Machine-learning estimates, not calculations

Crystal  Space group  Case  Theory  Remark  Result
cubic Sc₂O₃  Ia3̄  Al_Sc-W_Sc  ML-predicted hybrid DFT (HSE06)  shallow levels aren't counted  transition level ε(2−/3−) measured from the VBM 5.61 eV
zircon-type ZrSiO₄  -  Cl_O-Te_O  ML-predicted hybrid DFT (HSE06)  shallow levels aren't counted  transition level ε(3+/2+) measured from the VBM 1.49 eV
tungstenite (WS₂)  P6₃/mmc  Si_S-Cᵢ  ML-predicted hybrid DFT (HSE06)  shallow levels aren't counted  transition level ε(2+/+) measured from the VBM 0.11 eV
β-Si₃N₄  -  Be_Si-Ga_Si  surrogate hybrid DFT (HSE06)  shallow levels aren't counted  transition level ε(0/−) measured from the VBM 0.66 eV